Calculated results with some random noise added

Compound, Symmetry, System, Theory, Remark, Result
hafnium oxide (HfO₂), Pca2₁, substitutional magnesium impurity at the hafnium site, approximate hybrid DFT (HSE06), the host may rearrange around Mg_Hf(0), transition level above valence band (0/-2) 1 eV
Si, -, boron–selenium defect pair (B_Si–Se_Si), approximate hybrid DFT (HSE06), -, transition level above valence band (+1/0) 0.9 eV
zinc oxide (ZnO), -, magnesium–vacancy defect pair (Mg_Zn–v_Zn), approximate hybrid DFT (HSE06), -, transition level above valence band (0/-1) 0.51 eV
3C-SiC, F-43m, C on Si's site next to interstitial H, approximate hybrid DFT (HSE06), -, transition level above valence band (+1/0) 1.56 eV
calcium fluoride (CaF₂), Fm3̄m, oxygen–hydrogen defect pair (O_F–Hᵢ), approximate hybrid DFT (HSE06), -, transition level above valence band (+1/0) 1.5 eV
indium phosphide (InP), -, oxygen–sulfur defect pair (O_P–S_P), approximate hybrid DFT (HSE06), the host may rearrange around O_P–S_P(0), transition level above valence band (+2/0) 0.7 eV
cubic BAs, F4̄3m, beryllium–vacancy defect pair (Be_B–v_B), approximate hybrid DFT (HSE06), at or just beyond a band edge in HSE06, transition level above valence band (+1/0) -0.53 eV
aluminum nitride (AlN), -, substitutional zinc impurity at the aluminum site, approximate hybrid DFT (HSE06), -, transition level above valence band (+1/0) -0.45 eV